Estimated by a model fitted to DFT

crystal	theory	remark	work of separation [J/m²]
CaCN2 (01-12) [R-3m] with a HfRu (110) [Pm-3m] overlayer	surrogate r2SCAN+rVV10	this method failed a lab check: work of separation	1.21
NiSi (111) [Pnma] with a FeNi (001) [P4/mmm] overlayer	surrogate r2SCAN+rVV10	-	4.38
AgGaTe2 (110) [I-42d] with a TmMg (100) [Pm-3m] overlayer	surrogate r2SCAN+rVV10	this method failed a lab check: work of separation	2.3
MoO3 (100) [Pnma] with a RbBr (100) [Fm-3m] overlayer	surrogate r2SCAN+rVV10	-	0.18